Values estimated by a neural network for known or invented materials.

Q: What does ML-r2SCAN with HSE06 band edges give for Bi on Ge's site in Sr2Ge (Pnma) (remark: further charges may be stable)?
A: The (+1/0) CTL above the VBM is 0.7 eV.